{"compound": "MgB₄(100) on Si(110)", "method": "ML-r²SCAN+rVV10 with HSE06 band edges", "valence band offset ΔE_v (positive if lower in Si) [eV]": 1.1}
{"compound": "RbF(100) on RbSmS₂(10-14)", "method": "ML-r²SCAN+rVV10 with HSE06 band edges", "remark": "4f levels left out", "valence band offset ΔE_v (positive if lower in RbSmS₂) [eV]": -4.2}
{"compound": "orthorhombic BaTiO₃(010) on TbN(100)", "method": "ML-r²SCAN+rVV10 with HSE06 band edges", "remark": "4f levels left out", "valence band offset ΔE_v (positive if lower in TbN) [eV]": -3.0}
{"compound": "P₂O₅(100) on InGaZnO₄(11-20)", "method": "ML-r²SCAN+rVV10 with HSE06 band edges", "valence band offset ΔE_v (positive if lower in InGaZnO₄) [eV]": -4.3}
{"compound": "Ga₂Te₅(101) on AgAlS₂(110)", "method": "ML-r²SCAN+rVV10 with HSE06 band edges", "valence band offset ΔE_v (positive if lower in AgAlS₂) [eV]": 0.9}
{"compound": "I41/amd LuPO4(110) on R-3m B6As(01-12)", "method": "ML-r²SCAN+rVV10 with HSE06 band edges", "valence band offset ΔE_v (positive if lower in B₆As) [eV]": -3.3}
{"compound": "Sr₃Ti₂O₇(001) on MgIn₂S₄(100)", "method": "ML-r²SCAN+rVV10 with HSE06 band edges", "valence band offset ΔE_v (positive if lower in MgIn₂S₄) [eV]": 0.5}
{"compound": "ZnAl₂Se₄(100) on CsPbCl₃(100)", "method": "ML-r²SCAN+rVV10 with HSE06 band edges", "valence band offset ΔE_v (positive if lower in CsPbCl₃) [eV]": -2.5}
{"compound": "MgB₉N(0001) on B₂O₃(01-11)", "method": "ML-r²SCAN+rVV10 with HSE06 band edges", "valence band offset ΔE_v (positive if lower in B₂O₃) [eV]": 4.0}
{"compound": "KBiS₂(10-14) on hexagonal CdS(11-20)", "method": "ML-r²SCAN+rVV10 with HSE06 band edges", "valence band offset ΔE_v (positive if lower in CdS) [eV]": 0.2}
{"compound": "CaF₂(110) on ZrS₃(001)", "method": "ML-r²SCAN+rVV10 with HSE06 band edges", "valence band offset ΔE_v (positive if lower in ZrS₃) [eV]": -2.1}
{"compound": "Pnma Na2S5(110) on Fd-3m Ge(100), fit 3", "method": "ML-r²SCAN+rVV10 with HSE06 band edges", "valence band offset ΔE_v (positive if lower in Ge) [eV]": -1.5}
{"compound": "KH(110) on CaF₂(110)", "method": "ML-r²SCAN+rVV10 with HSE06 band edges", "valence band offset ΔE_v (positive if lower in CaF₂) [eV]": 4.3}
{"compound": "Fm-3m CaO(100) on P4mm BaTiO3(100)", "method": "ML-r²SCAN+rVV10 with HSE06 band edges", "valence band offset ΔE_v (positive if lower in BaTiO₃) [eV]": 0.2}
{"compound": "NaF(100) on ScAl₃N₄(010) [wurtzite (11-20)]", "method": "ML-r²SCAN+rVV10 with HSE06 band edges", "valence band offset ΔE_v (positive if lower in ScAl₃N₄) [eV]": -4.5}
{"compound": "SnTe(110) on cubic CdSe(110)", "method": "ML-r²SCAN+rVV10 with HSE06 band edges", "valence band offset ΔE_v (positive if lower in CdSe) [eV]": 1.6}